Learned estimates of DFT results for materials that may not exist (not first-principles results):

Calculations on the (10-10) facet of Sc2NiGe (space group P6_3/mmc) with ML-RPBE yield a ΔE_CO* (RPBE) of -1.89 eV.
Calculations on the (010) facet of ScYFe2O6 (space group Pmc2_1) with ML-r2SCAN yield a DFT-r2SCAN CO adsorption energy of -0.64 eV.